Keep in mind that the ML-estimated highest zone-centre phonon frequency of calcium ferrite-type strontium samarium oxide is 74.6 meV.